Machine-learning estimates, not calculations

| formula | symmetry | case | theory | remark | result |
|---|---|---|---|---|---|
| θ-aluminium oxide | - | Ta interstitial migration, q=+2 | estimated HSE06 | - | migration barrier 1.52 eV |
| A-type lanthanum(III) oxide | - | N_i–Zn_La complex | ML-HSE06 | shallow levels aren't counted | charge-state transition level (−2/−4) referenced to the VBM 4.97 eV |
| bixbyite In2O3 | Ia-3 | Ca on In's site next to interstitial O | surrogate HSE06 | - | E_bind for Ca_In⁰ + O_i⁺² ⇌ (Ca_In–O_i)⁺² (positive if bound) 1.25 eV |
| monoclinic hafnium zirconate | No. 7 | Re_Zr–C_Hf complex, long-range-ordered alloy | ML-HSE06 | - | E_bind for C_Hf⁺¹ + Re_Zr⁺³ ⇌ (C_Hf–Re_Zr)⁺⁴ (positive if bound) 0.54 eV |
| baddeleyite-type hafnium dioxide | - | vanadium interstitial complexed with Sc at the Hf position | ML-predicted HSE06 | shallow levels aren't counted | charge-state transition level (−1/−2) referenced to the VBM 5.16 eV |
| zinc telluride | - | P_Te–Be_Zn complex | ML-estimated HSE06 | - | E_bind for Be_Zn⁰ + P_Te⁻¹ ⇌ (Be_Zn–P_Te)⁻¹ (positive if bound) 0.05 eV |
| germanium | - | Li_i–Bi_Ge complex | ML-predicted HSE06 | - | E_bind for p-type limit, EF = Ev (positive if bound) -0.28 eV |
| cubic boron nitride | - | S_N–La_B complex | surrogate HSE06 | - | E_bind for La_B⁰ + S_N⁺¹ + e⁻ ⇌ (La_B–S_N)⁰ (positive if bound) 0.09 eV |
| beta-Ga2O3 | C2/m | Zn on Ga's site next to interstitial Fe | estimated HSE06 | - | E_bind for Zn_Ga⁻¹ + Fe_i⁺² ⇌ (Zn_Ga–Fe_i)⁺¹ (positive if bound) 1.25 eV |
| gallium(III) phosphide | - | Cr_i–V_Ga complex | ML-predicted HSE06 | - | E_bind for V_Ga⁻² + Cr_i⁺¹ ⇌ (V_Ga–Cr_i)⁻¹ (positive if bound) 2.69 eV |
| monoclinic zirconium oxide | - | Be_i–Li_Zr complex | ML-HSE06 | - | E_bind for n-type limit, EF = Ec (positive if bound) 0.63 eV |
| beta-trisilicon tetranitride | - | V_N–Hf_Si complex | surrogate HSE06 | - | E_bind for Hf_Si⁻¹ + V_N⁻² ⇌ (Hf_Si–V_N)⁻³ (positive if bound) 2.28 eV |
| rutile stannic oxide | - | Sr_Sn–Sc_Sn complex | ML-estimated HSE06 | - | E_bind for Sc_Sn⁻¹ + Sr_Sn⁻¹ ⇌ (Sc_Sn–Sr_Sn)⁻² (positive if bound) 0.22 eV |
| wurtzite AlN | P63mc | As on N's site next to Mn on Al's site | estimated HSE06 | - | E_bind for As_N⁰ + Mn_Al⁺¹ ⇌ (As_N–Mn_Al)⁺¹ (positive if bound) 1.36 eV |
| cubic yttrium(III) oxide | - | Co_i–S_O complex | ML-estimated HSE06 | shallow levels aren't counted | charge-state transition level (+1/0) referenced to the VBM 4.24 eV |
| monoclinic indium gallium zinc oxide | No. 10 | Ti_Ga–K_In complex, long-range-ordered alloy | ML-estimated HSE06 | shallow levels aren't counted | charge-state transition level (+1/0) under the CBM 2.37 eV |
| C | Fd-3m | interstitial C next to interstitial Fe | ML-estimated HSE06 | - | E_bind for C_i⁻¹ + Fe_i⁰ ⇌ (C_i–Fe_i)⁻¹ (positive if bound) 4.67 eV |
| cubic calcium difluoride | No. 225 | Na_i–I_F complex | ML-HSE06 | shallow levels aren't counted | charge-state transition level (+2/+1) referenced to the VBM 2.11 eV |
| YOF | R-3m | S migration by the interstitial mechanism, rhombohedral, charge -2 | ML-predicted r2SCAN | - | migration barrier 1.55 eV |
| gallium(III) nitride | - | P_N–Cu_Ga complex | surrogate HSE06 | shallow levels aren't counted | charge-state transition level (+3/+2) referenced to the VBM 0.41 eV |
| cubic Sc2O3 | Ia-3 | Al on Sc's site next to a vacancy of O | ML-predicted HSE06 | - | E_bind for n-type limit, EF = Ec (positive if bound) 0.17 eV |
| fluorite-type cobalt disilicide | - | vacancy-assisted diffusion of substitutional Ti on Si sites | ML-r2SCAN | - | migration barrier 2.14 eV |
| sinoite (disilicon dinitride oxide) | - | V_O–Ta_Si complex | estimated HSE06 | - | E_bind for Ta_Si⁰ + V_O⁰ ⇌ (Ta_Si–V_O)⁰ (positive if bound) 1.78 eV |
| 2H-molybdenum(IV) sulfide | - | F_S–B_Mo complex | estimated HSE06 | shallow levels aren't counted | charge-state transition level (0/−1) referenced to the VBM 0.29 eV |